Learned estimates of DFT results (not calculations)

Formula; Symmetry; Case; Theory; Remark; Result
Ti₂C; P3̄m1, #164; -; ML-r²SCAN; -; mean linear CTE at 300 K 5.7 ppm/K
amorphous Ga36Al19S45; -; -; ML-r²SCAN+D3; a learned potential made the glass; per-atom formation energy -0.86 eV per atom
Pb₃Cd/a-Al₂O₃ stack; -; -; ML-r²SCAN; "a learned potential made the glass; this method failed a lab check"; effective metal work function 4.00 eV
Ti₃C₂Cl₂/1L-MoTe₂ junction; -; -; ML-r²SCAN+rVV10; -; rigid work of separation 0.26 J/m^2
ZnZr2WO8; I-42m; (103) surface, from the bulk band edges; ML-HSE06; -; VBM depth below vacuum 8.50 eV
ZrTaNbON₄ (0 1 0); Cmc2₁, #36; -; ML-r²SCAN+U; -; γ_surf 1.24 J/m^2
SmNi₂Si₂ (1 1 0); I4/mmm, #139; -; ML-r²SCAN; -; γ_surf 1.69 J/m^2
BaGa₂Zn₂; I4/mmm, #139; -; ML-r²SCAN; -; enthalpy of formation -0.39 eV per atom